Estimated by a model fitted to DFT

Q: What does ML-HSE06 give for Ta_i, q = +2 in rhombohedral YOF?
A: The migration barrier is 1.78 eV.

Q: What does estimated HSE06 give for the -1 state of Y_Zn + V_Zn complex in ZnSe (F-43m) (zinc-blende)?
A: The diffusion barrier is 1.64 eV.

Q: What does ML-predicted r2SCAN give for vacancy-mediated cobalt diffusion in Ge (Fd-3m) (diamond-cubic, on Ge's site, paired with a vacancy of Ge, charge -2)?
A: The diffusion barrier is 0.89 eV.

Q: What does ML-HSE06 give for the +1 state of Ta on interstitial sites in WSe2 (bulk 2H)?
A: The long-range migration barrier is 1.64 eV.

Q: What does estimated r2SCAN give for the +2 state of Cr_int in θ-Al2O3?
A: The migration barrier is 0.83 eV.

Task: estimate the surrogate r2SCAN result for Br(i)(-1) in ZrSiO4 (I41/amd) (zircon-type).
Answer: migration enthalpy 0.15 eV

Task: estimate the estimated r2SCAN result for the +1 state of diffusing Mn interstitials in MgO (Fm-3m) (rock-salt).
Answer: rate-limiting migration barrier 0.4 eV

Task: estimate the ML-estimated HSE06 result for N substituting Si and migrating via a Si vacancy with charge -1 in SiC (4H).
Answer: migration barrier 6.72 eV

Q: What does surrogate r2SCAN give for the O_Mo–V_Mo complex in Mo (Im-3m) (bcc)?
A: The migration barrier is 1.21 eV.

Task: estimate the ML-predicted HSE06 result for interstitially diffusing Cr in the +6 charge state in monoclinic ZrO2.
Answer: hopping barrier for long-range diffusion 2.12 eV

Q: What does surrogate HSE06 give for migration of interstitial Ag in GeO2 (P3121) (α-quartz, charge +2)?
A: The migration barrier is 0.24 eV.

Q: What does ML-estimated HSE06 give for Bi migration by the interstitial mechanism in GaN (P63mc) (wurtzite, charge +3)?
A: The rate-limiting migration barrier is 1.65 eV.